# Machine-learning estimates for real and hypothetical materials

formula, space group, theory, result
Zn6Au5Ir(20-3) surface, "C2/m, No. 12", ML-r²SCAN, work function Φ 4.78 eV
amorphous Si87Y13 oxynitride with 19% N, -, an ML model of a learned potential, ρ_mass 2.78 g/cm³